All results below come from a machine-learned surrogate that estimates what the named method would give; none is a calculation or measurement. Some random noise has been added.

For an interstitial Zr atom in the first coordination shell of the B_i defect in MgO (remark: all defects neutral), the surrogate HSE06 binding energy is 5.3 eV.
At the surrogate HSE06 level, the binding energy (cost of moving the two defects far apart, all species neutral) for one Fe atom in an interstitial position with substitutional Ca on the Ga site as its nearest neighbour in β-Ga2O3 is about 3.64 eV.
We consider the Mn_i defect next to an extra Au atom between lattice sites in Ge (Fd-3m), for which the surrogate HSE06 pairing energy (isolated neutral defects minus neutral pair, positive if bound) is 1.2 eV.
Checked the surrogate HSE06 binding energy (cost of moving the two defects far apart, all species neutral) for the Fe-on-In substitution immediately neighbouring a single Cu atom replacing In in In2O3 (Ia-3) and got about 0.14 eV.
For a complex of Cl substituting for As and B at an interstitial site at nearest-neighbour separation in In0.5Ga0.5As, with In and Ga in alternate (001) planes (the real alloy is mostly random), we find the surrogate HSE06 neutral-state binding energy to be 0.84 eV.
